{"compound": "amorphous SiO2/HfO2 gate stack with 75% Nb–25% Ce oxide dipole layer", "method": "ML-r2SCAN", "remark": "a learned potential made the glass; this method failed a lab check; the HfO2 is largely crystalline", "ΔVt [V]": -0.384}
{"compound": "monoclinic Ag2NiSr8(001)", "space_group": "C2/m", "method": "ML-r2SCAN", "energy of adsorption of CO (r²SCAN meta-GGA) [eV]": -1.39}